# Learned estimates of DFT results for materials that may not exist

Formula; Functional; Remark; Band offset CBM(second layer) − CBM(first layer) [eV]
In0.6875Al0.0625Ga0.25As/In0.625Ga0.375As on InP(001); ML-HSE06 with spin–orbit coupling; this method failed a lab check; -0.05
Si0.375Ge0.625/GaAs on GaAs(001); ML-HSE06 with spin–orbit coupling; this method failed a lab check; 0.12
In₀.₀₆₂₅Ga₀.₉₃₇₅As₀.₇₅P₀.₂₅–In₀.₁₂₅Al₀.₃₇₅Ga₀.₅As₀.₆₂₅Sb₀.₃₇₅ heterointerface, pseudomorphic on GaAs(110); ML-HSE06 with spin–orbit coupling; this method failed a lab check; 0.10
In₀.₆₈₇₅Ga₀.₃₁₂₅As–In₀.₇₅Al₀.₂₅As heterointerface, pseudomorphic on GaSb(001); ML-HSE06 with spin–orbit coupling; this method failed a lab check; 0.31